Neural-network predictions for materials that may not exist.

1. interface of AlAs0.1875P0.8125 with GaAs0.125P0.875 grown on GaAs(001): ML-HSE06+SOC (remark: this method failed a lab check) conduction band step from AlAs0.1875P0.8125 to GaAs0.125P0.875 0.33 eV
2. AlP/In0.25Al0.75As0.625P0.375 on Al0.6875Ga0.3125P(001): ML-HSE06+SOC (remark: this method failed a lab check) conduction band step from AlP to In0.25Al0.75As0.625P0.375 0.11 eV
3. AlAs0.0625Sb0.9375/In0.5625Ga0.4375As on InAs0.875Sb0.125(001): ML-HSE06+SOC (remark: this method failed a lab check) conduction band step from AlAs0.0625Sb0.9375 to In0.5625Ga0.4375As -1.36 eV
4. interface of In0.125Ga0.875As0.6875P0.3125 with Ge0.96875Sn0.03125 grown on Si(001): ML-HSE06+SOC (remark: this method failed a lab check) conduction band step from In0.125Ga0.875As0.6875P0.3125 to Ge0.96875Sn0.03125 -0.03 eV
5. In0.125Ga0.875Sb/In0.5625Ga0.4375As0.5625Sb0.4375 on InAs(001): ML-HSE06+SOC (remark: this method failed a lab check) conduction band step from In0.125Ga0.875Sb to In0.5625Ga0.4375As0.5625Sb0.4375 -0.51 eV
6. interface of In0.8125Ga0.1875As0.6875P0.3125 with In0.5625Ga0.4375As grown on GaAs0.4375Sb0.5625(110): ML-HSE06+SOC (remark: this method failed a lab check) conduction band step from In0.8125Ga0.1875As0.6875P0.3125 to In0.5625Ga0.4375As -0.08 eV
7. interface of In0.6875Al0.125Ga0.1875As with In0.5Al0.5As grown on InP(001): ML-HSE06+SOC (remark: this method failed a lab check) conduction band step from In0.6875Al0.125Ga0.1875As to In0.5Al0.5As 0.48 eV
8. interface of In0.25Ga0.75As0.375P0.625 with In0.1875Al0.8125As grown on GaP(110): ML-HSE06+SOC (remark: this method failed a lab check) conduction band step from In0.25Ga0.75As0.375P0.625 to In0.1875Al0.8125As -0.37 eV
9. interface of Zn0.625Cd0.375S with Al0.5625Ga0.4375As0.3125P0.6875 grown on GaAs(110): ML-HSE06+SOC (remark: this method failed a lab check) conduction band step from Zn0.625Cd0.375S to Al0.5625Ga0.4375As0.3125P0.6875 0.45 eV
10. In0.75Ga0.25P/Al0.625Ga0.375As0.4375Sb0.5625 on InP(001): ML-HSE06+SOC (remark: this method failed a lab check) conduction band step from In0.75Ga0.25P to Al0.625Ga0.375As0.4375Sb0.5625 0.69 eV
11. MgSe0.75Te0.25/Hg0.4375Cd0.5625S0.6875Te0.3125 on InP(001): ML-HSE06+SOC (remark: this method failed a lab check) conduction band step from MgSe0.75Te0.25 to Hg0.4375Cd0.5625S0.6875Te0.3125 -1.54 eV
12. interface of Si0.09375Ge0.90625 with GaP0.5Sb0.5 grown on GaAs(001): ML-HSE06+SOC (remark: this method failed a lab check) conduction band step from Si0.09375Ge0.90625 to GaP0.5Sb0.5 0.27 eV
13. interface of Al0.9375Ga0.0625P with GaAs0.125P0.875 grown on GaP(110): ML-HSE06+SOC (remark: this method failed a lab check) conduction band step from Al0.9375Ga0.0625P to GaAs0.125P0.875 0.55 eV
14. interface of Al0.1875Ga0.8125N with In0.125Al0.125Ga0.75N grown on Al0.5Ga0.5N(10−10): ML-HSE06+SOC (remark: this method failed a lab check) conduction band step from Al0.1875Ga0.8125N to In0.125Al0.125Ga0.75N -0.42 eV
15. interface of MgSe0.75Te0.25 with Al0.75Ga0.25As0.3125Sb0.6875 grown on In0.375Al0.625As(001): ML-HSE06+SOC (remark: this method failed a lab check) conduction band step from MgSe0.75Te0.25 to Al0.75Ga0.25As0.3125Sb0.6875 0.07 eV
16. interface of GaSb with AlAs0.1875Sb0.8125 grown on AlSb(001): ML-HSE06+SOC (remark: this method failed a lab check) conduction band step from GaSb to AlAs0.1875Sb0.8125 0.39 eV
17. interface of AlAs0.0625Sb0.9375 with MgSe0.625Te0.375 grown on Zn0.3125Mg0.6875Te(110): ML-HSE06+SOC (remark: this method failed a lab check) conduction band step from AlAs0.0625Sb0.9375 to MgSe0.625Te0.375 -0.30 eV
18. interface of Hg0.625Cd0.375S with Hg0.1875Zn0.375Cd0.125Mg0.3125S grown on InP(001): ML-HSE06+SOC (remark: this method failed a lab check) conduction band step from Hg0.625Cd0.375S to Hg0.1875Zn0.375Cd0.125Mg0.3125S 1.07 eV
19. interface of Si0.15625Ge0.84375 with Ge grown on Si0.75Ge0.25(001): ML-HSE06+SOC (remark: this method failed a lab check) conduction band step from Si0.15625Ge0.84375 to Ge 0.07 eV
20. interface of In0.5625Ga0.4375As with In0.0625Al0.9375As0.25P0.75 grown on InP(001): ML-HSE06+SOC (remark: this method failed a lab check) conduction band step from In0.5625Ga0.4375As to In0.0625Al0.9375As0.25P0.75 0.40 eV
21. In0.1875Al0.5625Ga0.25N/In0.3125Al0.375Ga0.3125N on GaN(0001): ML-HSE06+SOC (remark: this method failed a lab check) conduction band step from In0.1875Al0.5625Ga0.25N to In0.3125Al0.375Ga0.3125N -0.53 eV
22. interface of In0.3125Ga0.6875As with Hg0.3125Mg0.6875S0.625Te0.375 grown on InP(001): ML-HSE06+SOC (remark: this method failed a lab check) conduction band step from In0.3125Ga0.6875As to Hg0.3125Mg0.6875S0.625Te0.375 0.35 eV
23. interface of Zn0.1875Cd0.8125Se with Al0.375Ga0.625As0.8125P0.125Sb0.0625 grown on ZnTe(001): ML-HSE06+SOC (remark: this method failed a lab check) conduction band step from Zn0.1875Cd0.8125Se to Al0.375Ga0.625As0.8125P0.125Sb0.0625 0.42 eV
24. interface of ZnTe with Zn0.75Mg0.25Se grown on InP(001): ML-HSE06+SOC (remark: this method failed a lab check) conduction band step from ZnTe to Zn0.75Mg0.25Se -0.80 eV
25. interface of ZnO with In0.125Al0.875N grown on ZnO(0001): ML-HSE06+SOC (remark: this method failed a lab check) conduction band step from ZnO to In0.125Al0.875N 1.02 eV
26. interface of Si0.71875Ge0.28125 with Si0.46875Ge0.53125 grown on Si0.875Ge0.125(001): ML-HSE06+SOC (remark: this method failed a lab check) conduction band step from Si0.71875Ge0.28125 to Si0.46875Ge0.53125 0.10 eV
27. interface of In0.9375Ga0.0625P with Al0.875Ga0.125P0.75Sb0.25 grown on InP(001): ML-HSE06+SOC (remark: this method failed a lab check) conduction band step from In0.9375Ga0.0625P to Al0.875Ga0.125P0.75Sb0.25 0.14 eV
28. interface of InAs with Al0.3125Ga0.6875As0.4375P0.5625 grown on In0.75Ga0.25As(001): ML-HSE06+SOC (remark: this method failed a lab check) conduction band step from InAs to Al0.3125Ga0.6875As0.4375P0.5625 0.63 eV
29. interface of Al0.6875Ga0.3125As with Zn0.875Mg0.125S0.375Se0.5Te0.125 grown on GaAs(001): ML-HSE06+SOC (remark: this method failed a lab check) conduction band step from Al0.6875Ga0.3125As to Zn0.875Mg0.125S0.375Se0.5Te0.125 -0.25 eV
30. interface of Al0.8125Ga0.1875P with InAs0.5625P0.4375 grown on AlAs(001): ML-HSE06+SOC (remark: this method failed a lab check) conduction band step from Al0.8125Ga0.1875P to InAs0.5625P0.4375 -0.22 eV
31. In0.0625Ga0.9375As0.875P0.125/In0.25Al0.75As0.3125P0.6875 on GaAs(001): ML-HSE06+SOC (remark: this method failed a lab check) conduction band step from In0.0625Ga0.9375As0.875P0.125 to In0.25Al0.75As0.3125P0.6875 0.05 eV
32. Al0.1875Ga0.8125Sb/ZnTe on InP(001): ML-HSE06+SOC (remark: this method failed a lab check) conduction band step from Al0.1875Ga0.8125Sb to ZnTe 0.42 eV